Surrogate-model predictions

trigonal PtSe2(0001)/rhombohedral TlSbTe2(0001) interface by ML-estimated r2SCAN+rVV10 (remark: this method failed a lab check: work of separation) → work of separation W_sep 0.3 J/m2